Estimates for ideal, clean interfaces

With ML-r2SCAN+rVV10, we obtain for Y4C5(010) [Pbam] grown on Ag(100) [Fm-3m] an interface separation energy of 1.89 J m⁻².
Calculations on TaIr3(100) [Pm-3m] grown on Ti(0001) [P6_3/mmc] with ML-r2SCAN+rVV10 yield an interface separation energy of 6.56 J m⁻².
Calculations on IrGe4(0001) [P3_121] grown on TaSe3(10-1) [P2_1/m] with ML-r2SCAN+rVV10 yield an interface separation energy of 0.45 J m⁻².
With ML-r2SCAN+rVV10, we obtain for Fd-3m HfW2(111) on Fm-3m Rb2Te(111) (remark: this method failed a lab check: work of separation) an interface separation energy of 0.84 J m⁻².
Calculations on HfTe3(001) [P2_1/m] grown on Nb3S4(11-20) [P6_3/m] with ML-r2SCAN+rVV10 yield an interface separation energy of 0.33 J m⁻².
With ML-r2SCAN+rVV10, we obtain for the interface between Mg(0001) and SrO-terminated cubic perovskite-type SrTiO3(001) (remark: this method failed a lab check: a work of adhesion's change between two substrates) a work of interfacial separation per unit area of 0.68 J m⁻².
Calculations on NbB2(10-11) [P6/mmm] grown on CoGe2(110) [Cmce] with ML-r2SCAN+rVV10 yield an interface separation energy of 2.85 J m⁻².
With ML-r2SCAN+rVV10, we obtain for CoGa3(001) [P4_2/mnm] grown on C(0001) [P6_3/mmc] an interface separation energy of 0.35 J m⁻².